Estimated by a model fitted to DFT

bixbyite In2O3 (Ia-3), nearest-neighbour configuration of interstitial F and Na on the In sublattice by ML-predicted HSE06 => charge-neutral pair binding energy 1.17 eV
polar orthorhombic HfO2, C on the O site beside Be in place of one Hf atom by surrogate HSE06 => binding energy with pair and constituents neutral 6.04 eV
Ge-I, nearest-neighbour pair of substitutional Al on the Ge site and the In-on-Ge substitution by ML-predicted HSE06 => binding energy of the complex formed via Al_Ge(-1) + In_Ge(-1) + 2 h⁺ → Al_Ge–In_Ge(0) -0.12 eV
wurtzite AlN, Ge_Al-C_i complex by ML-HSE06 => binding energy (positive if they attract) (between neutral defects) 2.58 eV
hexagonal La2O3, oxygen vacancy next to an extra, interstitial iron atom by ML-HSE06 (remark: shallow levels aren't counted) => +6/+5 transition level relative to the CBM (downward) 4.79 eV
SiGe, ordered as zinc blende (the real alloy is random), nearest-neighbor pair of a vacancy on the Si site and Ge on the Si site by ML-HSE06 (remark: shallow levels aren't counted) => position of the 0/-1 level above the VBM 0.43 eV
β-Si3N4, Li on Si's site next to a vacancy of Si by ML-HSE06 => energy released by the reaction Li_Si(-2) + v_Si(-2) → Li_Si–v_Si(-4) -0.71 eV
hafnon, HfSiO4, interstitial P [+1] by estimated r2SCAN => kinetic barrier to long-range diffusion 0.95 eV
wurtzite ZnO (P63mc), Si on Zn's site next to interstitial Fe by ML-HSE06 => pair binding energy at total charge +2 -0.15 eV
crystalline InGaZnO4, with Ga and Zn ordered in rows, Mg_Zn substitutional defect paired with W on the Zn sublattice at nearest-neighbour distance by ML-estimated HSE06 => binding energy associated with Mg_Zn(0) + W_Zn(+1) → Mg_Zn–W_Zn(+1) 0 eV
diamond, Cl interstitial beside an Al atom occupying a C site by surrogate HSE06 (remark: shallow levels aren't counted) => CBM-referenced depth of ε(-1/-2) 0.31 eV
rock-salt MgO, nearest-neighbour pair of the Li_i defect and substitutional Ti on the Mg site by surrogate HSE06 => binding energy associated with Ti_Mg(+1) + Li_i(+1) → Ti_Mg–Li_i(+2) -0.38 eV
WC-type TaN, Li substituting Ta and migrating via a Ta vacancy by ML-predicted r2SCAN => migration barrier 2.92 eV
BeO (P63mc), Mo migration by the vacancy mechanism, wurtzite, on Be's site, paired with a vacancy of Be, charge -2 by estimated r2SCAN => long-range migration barrier 2.44 eV
4H-SiC, 0 state of interstitial P by ML-r2SCAN => migration enthalpy 1.44 eV
α-quartz SiO2, Cu atom at an interstitial site beside Br substituting for O by ML-estimated HSE06 => binding energy (positive if they attract) (Br_O(-1) + Cu_i(-1) → Br_O–Cu_i(-2)) 0.02 eV
diamond cubic Si (Fd-3m), substitutional La on the Si sublattice paired with a Cl atom at an interstitial site by surrogate HSE06 (remark: shallow levels aren't counted) => distance of the +1/0 level below the conduction band 0.67 eV
BN (F-43m), nearest-neighbour configuration of Cl substituting for N and substitutional Al on the B site by ML-estimated HSE06 => binding energy with pair and constituents neutral 0.48 eV
anatase TiO2, substitutional Re on the Ti sublattice next to a Cu interstitial by ML-predicted HSE06 => charge-neutral pair binding energy 0.25 eV
zinc-blende ZnSe, Si on Zn's site next to W on Zn's site by ML-predicted HSE06 => binding energy of the +2 complex 0.26 eV
zinc-blende GaP (F-43m), Mg on Ga's site next to Na on Ga's site by estimated HSE06 => reaction energy gain for Mg_Ga(-1) + Na_Ga(-2) → Mg_Ga–Na_Ga(-3) -0.71 eV
zinc-blende GaAs, substitutional As on the Ga site with Mn substituting for Ga as its nearest neighbour by ML-predicted HSE06 => pair binding energy (As_Ga(+1) + Mn_Ga(-1) → As_Ga–Mn_Ga(0)) 0.5 eV
monoclinic ZrO2 (P21/c), F on O's site next to P on O's site by ML-estimated HSE06 => defect-pair binding energy for F_O(+1) + P_O(+5) → F_O–P_O(+6) -0.45 eV
Y3Al5O12 (Ia-3d), Cr migration by the interstitial mechanism, garnet, charge 0 by ML-estimated r2SCAN => migration enthalpy 0.62 eV